Machine-learning estimates, not calculations

With ML-estimated HSE06, we obtain for a potassium–hafnium defect pair (K_{i}–Hf_{Al}) in α-Al2O3 (remark: shallow levels aren't counted) a (+/2+) level relative to the valence band maximum of 6.15 eV.
Calculations on P on Ca's site next to interstitial Co in CaF2 (Fm-3m) with estimated HSE06 (remark: shallow levels aren't counted) yield a (3+/5+) level relative to the valence band maximum of 2.68 eV.
With ML-HSE06, we obtain for a copper–silver defect pair (Cu_{Ge}–Ag_{Ge}) in rutile GeO2 (remark: shallow levels aren't counted) a (6−/5−) level relative to the valence band maximum of 3.09 eV.
With estimated HSE06, we obtain for a manganese–zirconium defect pair (Mn_{i}–Zr_{Al}) in w-AlN (remark: shallow levels aren't counted) a (3+/4+) level relative to the valence band maximum of 0.18 eV.
Calculations on an iron–iron defect pair (Fe_{i}–Fe_{Ga}) in monoclinic Ga2O3 with ML-HSE06 (remark: shallow levels aren't counted) yield a (0/+) level relative to the valence band maximum of 3.24 eV.
Calculations on interstitial H next to interstitial Ni in monoclinic HfO2 (P21/c) with estimated HSE06 (remark: shallow levels aren't counted) yield a (+/2+) level relative to the valence band maximum of 2.87 eV.
Calculations on a selenium–arsenic defect pair (Se_{N}–As_{N}) in hexagonal GaN with ML-predicted HSE06 (remark: shallow levels aren't counted) yield a (+/2+) level relative to the valence band maximum of 0.29 eV.
Calculations on a tungsten–selenium defect pair (W_{In}–Se_{P}) in zinc-blende InP with ML-estimated HSE06 (remark: shallow levels aren't counted) yield a (+/2+) level relative to the valence band maximum of 0.88 eV.
Calculations on Na on Sr's site next to W on Sr's site in tetragonal SrTiO3 (I4/mcm) with ML-HSE06 (remark: shallow levels aren't counted) yield a (2+/3+) level relative to the valence band maximum of 1.89 eV.
Calculations on Si on Ti's site next to interstitial vanadium (V, which isn't a vacancy) in anatase TiO2 (I41/amd) with ML-HSE06 (remark: shallow levels aren't counted) yield a (3+/4+) level relative to the valence band maximum of 0.48 eV.
Calculations on an oxygen–iodine defect pair (O_{N}–I_{N}) in hexagonal BN with ML-HSE06 (remark: shallow levels aren't counted) yield a (0/+) level relative to the valence band maximum of 4.56 eV.
With ML-predicted HSE06, we obtain for a tantalum–gallium defect pair (Ta_{Hf}–Ga_{Zr}) in monoclinic ordered Hf0.5Zr0.5O2 (Pc, No. 7) (chemically ordered alloy) (remark: shallow levels aren't counted) a (+/2+) level relative to the valence band maximum of 0.43 eV.